Machine-learning estimates for materials that may not exist (not calculations):

ordered MgZn2.5Hg0.5BeS5 (Pc); ML-evGW0; estimated bandgap energy: 4.09 eV
KPS2 (C2/c); ML-r²SCAN and r²SCAN+rVV10; electronic part of the relative permittivity (εel): 3.78
1L-GaSe/PdTe2; ML-r²SCAN+rVV10 with HSE06 band edges (remark: this method failed a lab check); ΦBn: 1.32 eV
BaGe2NbN5(110) surface (P2_1/c); ML-r²SCAN+rVV10; E_surf: 1.33 J m⁻²
ordered HgSe0.25S0.75 (P3_221); ML-GW (G0W0@r²SCAN); estimated bandgap energy: 2.32 eV
AlP/GaSb0.375As0.625 on InP(001); ML-HSE06 + SOC (remark: this method failed a lab check); barrier height for holes going from AlP to GaAs0.625Sb0.375: -1.02 eV
CdTe0.375S0.625/In0.625Al0.375As0.4375P0.5625 on InAs0.6875P0.3125(001); ML-HSE06 + SOC (remark: this method failed a lab check); barrier height for electrons going from CdS0.625Te0.375 to In0.625Al0.375As0.4375P0.5625: 0.36 eV
K2Po (Fm-3m); ML-r²SCAN+rVV10; estimated bandgap energy: 1.95 eV
glassy (Ta2O5)0.558(SiO2)0.333(La2O3)0.108; an ML model of a learned potential; mass per unit volume: 5.97 g/cc
Cs3Na4Ag3Te3Se2 (P213); ML-DFT-r2SCAN; static dielectric constant ε0: 9.8
Eu2ZrAlCu5 (F-43m); ML-DFT-r2SCAN; electron-phonon resistivity at 300 K: 58 μΩ·cm
glassy Nb46Si54 (2.267 g/cm3); ML-r²SCAN+rVV10 (remark: a learned potential made the glass); E: 169 GPa